Machine-learning estimates, not calculations

{"formula": "zinc-blende SiGe", "sg": "F-43m", "case": "Bi_Si-K_i complex, an ordered alloy", "xc": "ML-HSE06", "stabilization energy of the pair in Bi_Si(-1) + K_i(+1) → Bi_Si–K_i(0) [eV]": 0.52}
{"formula": "ZrSiO4", "sg": "I41/amd", "case": "Ga at a Si site next to N on the O site", "xc": "surrogate HSE06", "E_B (neutral) [eV]": 1.62}
{"formula": "zinc-blende ZnSe", "sg": "F-43m", "case": "In on Zn's site next to interstitial Ni", "xc": "surrogate HSE06", "remark": "shallow levels aren't counted", "+2/+1 charge-state transition energy above the VBM [eV]": 0.57}
{"formula": "crystalline InGaZnO4, with Ga and Zn ordered in rows", "case": "substitutional Si on the In site directly beside Nb on the Zn sublattice", "xc": "estimated HSE06", "binding energy when E_F lies at the valence band's top [eV]": -0.44}
{"formula": "rhombohedral LaAlO3", "case": "complex of a Hf_Al substitution and a beryllium atom at an interstitial site", "xc": "ML-HSE06", "remark": "shallow levels aren't counted", "position of the +3/+1 level above the VBM [eV]": 4.36}
{"formula": "wurtzite GaN", "sg": "P63mc", "case": "complex of hafnium in place of one gallium atom and scandium at a gallium site", "xc": "ML-predicted HSE06", "binding energy (Fermi level at mid-gap) [eV]": 0.1}
{"formula": "3C-SiC", "case": "Al atom occupying a Si site next to an Al atom occupying a Si site", "xc": "surrogate HSE06", "remark": "shallow levels aren't counted", "thermodynamic charge transition level (0/-1) from the valence band [eV]": 0.28}
{"formula": "baddeleyite (ZrO2)", "case": "Be at a site normally held by Zr directly beside a single Cu interstitial", "xc": "ML-HSE06", "remark": "shallow levels aren't counted", "transition level above valence band (-1/-3) [eV]": 5.07}
{"formula": "C", "sg": "Fd-3m", "case": "S_C-O_i complex", "xc": "estimated HSE06", "remark": "shallow levels aren't counted", "transition level below conduction band (0/-1) [eV]": 0.71}
{"formula": "α-quartz SiO2", "case": "oxygen on the silicon site beside a fluorine atom occupying an oxygen site", "xc": "estimated HSE06", "pair binding energy at total charge +2 [eV]": 0.72}
{"formula": "molybdenite (MoS2)", "sg": "P63/mmc", "case": "O substituting for S paired with P at a site normally held by Mo at nearest-neighbour distance", "xc": "ML-estimated HSE06", "binding energy (positive if they attract) (Fermi level at the conduction band's bottom) [eV]": 0.21}
{"formula": "monoclinic HfO2", "case": "I on O's site next to Mo on Hf's site", "xc": "ML-predicted HSE06", "pair binding energy for a Fermi level at the host's own trapped hole's level [eV]": -2.2}
{"formula": "β-Ga2O3", "case": "Sb at a site normally held by Ga with substitutional C on the O site as its nearest neighbour", "xc": "ML-estimated HSE06", "binding energy (positive if they attract) (C_O(0) + Sb_Ga(0) → C_O–Sb_Ga(0)) [eV]": 2.03}
{"formula": "α-Al2O3", "case": "substitutional La on the Al site directly beside Sn substituting for Al", "xc": "ML-estimated HSE06", "energy released by the reaction La_Al(0) + Sn_Al(-1) → La_Al–Sn_Al(-1) [eV]": 0.36}
{"formula": "zinc-blende GaP", "sg": "F-43m", "case": "complex of In at a Ga site and a P vacancy", "xc": "ML-predicted HSE06", "complex binding energy, In_Ga(0) + v_P(-2) → In_Ga–v_P(-2) [eV]": 0.73}
{"formula": "rutile SnO2", "case": "Se at an O site next to a W_Sn substitution", "xc": "ML-HSE06", "remark": "shallow levels aren't counted", "ε(+1/0) referenced to the valence band edge [eV]": 2.61}
{"formula": "β-Si3N4", "case": "Sn at a site normally held by Si next to the Si_N substitutional defect", "xc": "surrogate HSE06", "reaction energy gain for Si_N(+1) + Sn_Si(0) → Si_N–Sn_Si(+1) [eV]": 0.69}
{"formula": "quartz-type GeO2", "case": "Al on Ge's site next to Cu on Ge's site", "xc": "surrogate HSE06", "energy released by the reaction Al_Ge(-1) + Cu_Ge(-3) → Al_Ge–Cu_Ge(-4) [eV]": -1.9}
{"formula": "AlAs", "sg": "F-43m", "case": "Ni in interstitial configuration with charge +1, zinc-blende", "xc": "ML-estimated HSE06", "migration barrier [eV]": 0.34}
{"formula": "hexagonal BN", "case": "Mn at a site normally held by B directly beside Sn at a site normally held by B", "xc": "surrogate HSE06", "remark": "shallow levels aren't counted", "(0/-1) level measured from the valence band maximum [eV]": 4.07}
{"formula": "silicon", "case": "single Au atom replacing Si as a nearest neighbour of Ru at a site normally held by Si", "xc": "ML-predicted HSE06", "remark": "shallow levels aren't counted", "0/-1 thermodynamic level (from VBM) [eV]": 0.93}
{"formula": "InGaAs2", "case": "Zn_i with charge 0, ordered zinc-blende", "xc": "surrogate HSE06", "hopping barrier for long-range diffusion [eV]": 0.57}
{"formula": "ZnS", "sg": "F-43m", "case": "interstitially diffusing Pd with charge +2, zinc-blende", "xc": "ML-HSE06", "activation energy for migration [eV]": 0.88}
{"formula": "HfZrO4", "sg": "Pc", "case": "Ca_Zr-Se_O pair, an ordered alloy", "xc": "estimated HSE06", "remark": "shallow levels aren't counted", "transition level above valence band (+4/+2) [eV]": 1.32}